Learned estimates of DFT results for real and hypothetical materials (not first-principles results):

With ML-r²SCAN on a learned potential's paths, we obtain for La vacancy diffusion in DyLa in #225 (path: the easiest) a migration barrier E<sub>m</sub> of 0.59 eV.

Calculations on Eu migration by the vacancy mechanism in EuCo2Al9 in P6/mmm (path: the easiest) with ML-r²SCAN on a learned potential's paths yield a migration barrier E<sub>m</sub> of 1.95 eV.

With ML-r²SCAN on a learned potential's paths, we obtain for diffusion of interstitial Rh in Rh (path: the easiest) a migration barrier E<sub>m</sub> of 0.47 eV.

With ML-r²SCAN on a learned potential's paths, we obtain for S vacancy diffusion in Sc<sub>3</sub>PbS<sub>2</sub> in #164 (path: the easiest) a migration barrier E<sub>m</sub> of 2.39 eV.